Predictions of a model fitted to DFT (not calculations).

We ran ML-r2SCAN meta-GGA on Be3SiGe2As3P3 (Cmc2_1) and found that its ε(0) is 11.0.
We ran ML-HSE06 hybrid DFT on In vacancy in InIrSe (P21) (remark: further charges may be stable) and found that its (-1/0) acceptor level above the valence band is 0.40 eV.
When InP1−xSbx (x = 0.4375)/AlAs1−xSbx (x = 0.875) on GaSb(001) is calculated with ML-HSE06 + spin-orbit coupling (remark: this method failed a lab check), the conduction-band edge of AlAs0.125Sb0.875 above that of InP0.5625Sb0.4375 is 0.88 eV.
When CsAgCdS2 (Cccm) is calculated with ML-HSE06 hybrid DFT, the predicted energy band gap is 3.07 eV.
We ran ML-r2SCAN meta-GGA on a-Al2O3 covered by Ta3Be (remark: a learned potential made the glass) and found that its unrelaxed work of separation is 2.98 J/m2.
When P63/mmc Tc(10-10) on I41/amd YVO4(100) is calculated with ML-r2SCAN+rVV10 (remark: this method failed a lab check), the W_sep is 1.42 J/m2.
When F on O's site in Pb2Mg(BO3)2 (C2/c) is calculated with ML-HSE06 hybrid DFT (remark: further charges may be stable), the (0/+1) donor level above the valence band is 3.61 eV.
We ran ML-r2SCAN meta-GGA on a neutral Se vacancy in Ni3Ag2Se2 (R-3m) (Se-rich) and found that its formation enthalpy is 2.31 eV.